Estimated by a model fitted to DFT

At the surrogate r2SCAN+rVV10 level, the Pb (001)/Ti-terminated Ti2GaC (0001) (211 MAX type) interface (remark: this method has passed no lab check, and failed one on pairs that react) shows a W_sep of 2.6 J/m².

According to surrogate r2SCAN+rVV10, the hexagonal HfB2 (11-20)/hexagonal Mg (10-11) interface has a W_sep of 3 J/m².

According to surrogate r2SCAN+rVV10, Fm-3m TbAs(100) on Pnma YCuS2(100) (remark: this method failed a lab check: work of separation) has a W_sep of 0.7 J/m².

According to surrogate r2SCAN+rVV10, the orthorhombic HfSi2 (010)/cubic NaBr (100) interface (remark: this method failed a lab check: work of separation) has a W_sep of 0.5 J/m².

At the surrogate r2SCAN+rVV10 level, the tetragonal Tb2O2Te (101)/tetragonal Sr4As2O (101) interface shows a W_sep of 1 J/m².

According to surrogate r2SCAN+rVV10, Pm-3m TiRe(100) on Pmmn Ag3Sn(021) has a W_sep of 3.5 J/m².

According to surrogate r2SCAN+rVV10, the orthorhombic NiSi (001)/zircon-type HfSiO4 (110) interface (remark: this method failed a lab check: work of separation) has a W_sep of 1 J/m².

At the surrogate r2SCAN+rVV10 level, the tetragonal Hf2Ge (211)/tetragonal Mn2Au (001) interface shows a W_sep of 3.2 J/m².

According to surrogate r2SCAN+rVV10, the bcc Nb (110)/orthorhombic PtO2 (010) interface (remark: this method failed a lab check: work of separation) has a W_sep of 5.5 J/m².

At the surrogate r2SCAN+rVV10 level, the cubic HoTl (100)/monoclinic TaSb2 (10-1) interface shows a W_sep of 2.4 J/m².

According to surrogate r2SCAN+rVV10, R-3m PdCoO2(01-12) on R-3m CdCl2(0001) (remark: this method failed a lab check: work of separation) has a W_sep of 0.3 J/m².

According to surrogate r2SCAN+rVV10, P42/mnm IrO2(100) on Pm-3m Cu3Au(100) has a W_sep of 2.6 J/m².

According to surrogate r2SCAN+rVV10, the Rh (111)/V-terminated V3Si (111) (A15 type) interface (remark: this method has passed no lab check, and failed one on pairs that react) has a W_sep of 5.3 J/m².

At the surrogate r2SCAN+rVV10 level, the TiSi2 (021) [Cmcm]/antifluorite Na2O (110) interface (remark: this method failed a lab check: work of separation) shows a W_sep of 1.7 J/m².

According to surrogate r2SCAN+rVV10, the monoclinic LuTaO4 (010)/rhombohedral RbLuO2 (10-14) interface has a W_sep of 0.9 J/m².

According to surrogate r2SCAN+rVV10, Fm-3m LiCl(100) on R-3m CuCrO2(11-20) has a W_sep of 0.7 J/m².

At the surrogate r2SCAN+rVV10 level, the tetragonal Cu2CdGeSe4 (001)/chalcopyrite MgGeP2 (001) interface shows a W_sep of 0.9 J/m².

At the surrogate r2SCAN+rVV10 level, the Al (111)/Mo2N (001) (anti-anatase type) interface (remark: this method has passed no lab check, and failed one on pairs that react) shows a W_sep of 2.9 J/m².

According to surrogate r2SCAN+rVV10, the cubic ZrB12 (110)/β-TeO3 (01-12) interface (remark: this method failed a lab check: work of separation) has a W_sep of 5 J/m².

According to surrogate r2SCAN+rVV10, the fluorite CaF2 (111)/cubic ZnSe (111)B interface has a W_sep of 0.6 J/m².

At the surrogate r2SCAN+rVV10 level, the bcc W (100)/cubic ScSb (100) interface shows a W_sep of 2.9 J/m².

At the surrogate r2SCAN+rVV10 level, the Sn (100)/TaN-terminated Ta2N (11−21) (ε-Fe2N type) interface (remark: this method has passed no lab check, and failed one on pairs that react) shows a W_sep of 2.4 J/m².

According to surrogate r2SCAN+rVV10, the marcasite-type CuSe2 (010)/monoclinic NbTe2 (20-1) interface has a W_sep of 0.3 J/m².

At the surrogate r2SCAN+rVV10 level, the hexagonal Pd2Ge (11-21)/orthorhombic BeSiN2 (100) interface (remark: this method failed a lab check: work of separation) shows a W_sep of 2.3 J/m².